Estimates, from a fitted model

For each compound: ML-estimated band gap E_g [electronvolts]; ML-estimated thermal conductivity [W/(m K)]; ML-estimated melting temperature T_m [K]
Sr3LaRhO6 is 2.38, 1.48, 2080
La$_{2}$BaSn$_{3}$S$_{10}$ is 1.77, 0.71, 1322
Cu$_{0.59}$K$_{0.1725}$Ga$_{0.4025}$Ge$_{0.42}$S$_{2}$ is 2.42, 1.37, 1118
K$_{2}$NaCd$_{3}$BiCl$_{12}$ is 3.78, 0.477, 697
Li$_{2}$Na$_{3}$SiP$_{3}$ is 2.19, 2.73, 1183
Ni$_{0.1}$Mn$_{0.9}$Cl$_{2}$ is 4.47, 2.33, 947
SiHg$_{2}$P$_{2}$H$_{4}$S$_{11}$ is 2.89, 0.88, 630
Mg$_{0.8}$Fe$_{0.2}$Cu$_{2}$SnS$_{4}$ is 1.57, 2.49, 1184
Sb$_{0.6}$Ga$_{0.1}$Al$_{0.9}$As$_{0.4}$ is 1.53, 9.1, 1312
Tb$_{3}$IrO$_{7}$ is 0.63, 2.97, 2008
Rb2NaSbCl6 (#225) is 3.00, 0.52, 771
CdSe$_{0.98}$S$_{0.02}$ is 1.73, 5.3, 1489
LiGa$_{5}$Se$_{7}$ is 2.49, 2.93, 1231
NaLaO$_{2}$ is 5.24, 3.30, 2023
K$_{5}$BiO$_{5}$ is 2.18, 1.55, 1054
H3Sb2As3O9 is 3.81, 1.56, 637
Cd$_{2}$GeSe$_{4}$ is 1.83, 1.35, 1126
Cs$_{2}$AgBiI$_{4.8}$Br$_{1.2}$ is 1.99, 0.284, 793
AlCdCuS$_{3}$ is 2.66, 1.58, 1395
BaGd$_{2}$S$_{5}$O$_{14}$ is 5.12, 1.77, 975
Sr$_{3}$Sc$_{2}$Be$_{1.84}$Cd$_{0.16}$S$_{2}$Te$_{5}$ is 1.32, 0.97, 1531
Mg1.685In2.21Se1.5S3.5 is 2.69, 2.50, 1364
Al$_{1.75}$Cu$_{0.25}$Se$_{2.6}$ is 2.63, 2.20, 1418
SrMgSiSe$_{4}$ is 3.21, 1.08, 1303